# Approximate values from a learned model (not simulated directly)

With ML-DFT (r2SCAN), we obtain for Nb4Cu3Hg2 (space group I4/mmm, #139) a bulk modulus of 127 GPa.

With ML-DFT (r2SCAN), we obtain for Cs3NbF8 (space group P6_3mc, #186) a r2SCAN electronic dielectric constant of 2.28.

With ML-HSE06+SOC, we obtain for MgS0.8125Se0.0625Te0.125/In0.125Al0.375Ga0.5As on InP(001) (remark: this method failed a lab check) a valence band offset E_v(first layer) − E_v(second layer) of -1.48 eV.

Calculations on Y2BiS (space group P4/mmm, #123) with ML-DFT (r2SCAN) yield a bulk modulus of 74 GPa.

With ML-DFT (r2SCAN), we obtain for a-Ta2O5-La2O3-SiO2 (molar ratio 71.3:13.9:14.8) (remark: a learned potential made the glass) a static relative permittivity of 17.7.

Calculations on Pm-3m BaZrO3(110) on P63/mmc SrCuAs(11-20), fit 2 with ML-r2SCAN+rVV10 with HSE06 band edges yield a valence band offset E_v(film) − E_v(substrate) of -4.03 eV.

With ML-r2SCAN+rVV10, we obtain for the MoCoTeO6 homobilayer (remark: this method failed a lab check) a W_sep of 0.543 J m-2.

With ML-r2SCAN+U, we obtain for Rb9MgMo3F23 (space group R-3m) a bulk modulus of 29.5 GPa.

With ML-r2SCAN+U, we obtain for Cr2O5 (dichromium pentoxide) (space group P-1, #2) a bulk modulus of 30.8 GPa.

With ML-hybrid DFT (HSE06), we obtain for Ra3SrSi4Te4Se8 (space group Cc, #9) an estimated band gap of 2.55 eV.

Calculations on GaN with a Ba0.6Ti0.4O1.4 overlayer with ML-r2SCAN with hybrid band edges (remark: a learned potential made the glass; this method failed a lab check) yield a conduction band offset (insulator relative to the semiconductor) of 1.81 eV.

Calculations on the Bi2AsS2 homobilayer with ML-r2SCAN+rVV10 (remark: this method failed a lab check) yield a W_sep of 0.365 J m-2.

With ML-DFT (r2SCAN), we obtain for Li3In2Cu7S8 (space group P-31c, #163) a shear elastic modulus of 29.1 GPa.

With ML-DFT (r2SCAN), we obtain for Nb58B19Ni17Ga6 metallic glass (remark: a learned potential made the glass) a mass density ρ_m of 7.97 g/cc.

Calculations on 4H-SiC with a Mg0.7Ho0.3O1.15 overlayer with ML-r2SCAN with hybrid band edges (remark: a learned potential made the glass; this method failed a lab check; 4f levels left out) yield a conduction band offset (insulator relative to the semiconductor) of -0.11 eV.

Calculations on Hf28N29 (space group R-3m) with ML-r2SCAN+rVV10 yield an enthalpy of formation of -1.98 eV/atom.